Crystal; Symmetry; Functional; Shear modulus G [GPa]
YBe2AlB12; C2/c; ML-r2SCAN; 156
VTaC; Pnma, no. 62; ML-r2SCAN; 152
PtNiCs₄As₄; Pnnm, no. 58; ML-r2SCAN; 9.8
Ru₅Mg; P6₃/mcm, no. 193; ML-r2SCAN; 119
Zr₃La₂SiSb₄; Fmm2, no. 42; ML-r2SCAN; 49
Y₄SbTe₃; I4/mmm, no. 139; ML-r2SCAN; 31.6
Pd₁₂Y₄Si; Im3̄m, no. 229; ML-r2SCAN; 39.6
TaCu₃Te₄; Cmmm, no. 65; ML-r2SCAN+rVV10; 21.3
Mg₂Cs₃I₂Cl₅; P2/c, no. 13; ML-r2SCAN; 7.1
UGdRa₂O₆; Fm3̄m, no. 225; ML-r2SCAN+U; 62
Fe₃BiO₆; Pm, no. 6; ML-r2SCAN+U; 46.2
BMoTc₂; Fm3̄m, no. 225; ML-r2SCAN; 146
Mg₂Y₅Te; I4/mcm, no. 140; ML-r2SCAN+rVV10; 24.9
TlPd3Ni3Ga(P2O7)4; P1; ML-r2SCAN+U; 39.7
Cu8Co7PdO16; P-1; ML-r2SCAN+U; 63
HfZrZn4; I41/amd; ML-r2SCAN; 62